Machine-learning estimates for known or invented materials

| crystal | space group | system | theory | remark | VBM depth below vacuum [eV] |
|---|---|---|---|---|---|
| K4CdP2(02-21) | R-3m, No. 166 | - | ML-r2SCAN+rVV10 | - | 2.44 |
| SrGa2O4(110) | Ama2, No. 40 | - | ML-r²SCAN | - | 6.02 |
| Na4Ga2S5 | P21/c | (10-2) surface | ML-r²SCAN | - | 4.89 |
| ordered In0.5Al0.5Cl2(100) | P2_1/c, No. 14 | - | ML-r²SCAN | - | 7.25 |
| Li4PdSnO6(100) | C2, No. 5 | - | ML-r²SCAN | - | 5.48 |
| Sr2Dy8Ge6O24(O2) | P-3, No. 147 | (0001) surface | ML-r²SCAN | 4f levels left out | 5.66 |
| NaTl3W2O8(01-11) | P-3m1, No. 164 | - | ML-r²SCAN | - | 5.97 |
| Sb2OC2(10-1) | P-1, No. 2 | - | ML-r2SCAN+D4 | - | 4.75 |